Predictions of a model fitted to DFT.

1. Fm-3m Li2O(111) on P63mc CdSe(10-10): ML-r²SCAN+rVV10 (remark: this method failed a lab check) work of separation 0.42 J/m²